ML estimates for known or invented materials (not calculations)

Formula & Space group & Functional & E_coh per atom [eV per atom] \\
\hline
Ni14CaCr & P4/mmm & ML-r²SCAN & 4.39 \\
AlPb2In3Cu3 & P3m1 & ML-r²SCAN & 3.05 \\
MgH2Se2O8 & P2_1/c & ML-r²SCAN & 3.78 \\
Cd4Al6O12Se & I-43m & ML-r²SCAN & 5.23 \\